Learned estimates of DFT results for possibly hypothetical materials

FeNiGe4(1 1 1) surface in Cmmm
functional: ML-RPBE
RPBE-calculated adsorption energy E_ads for OH: -0.2 eV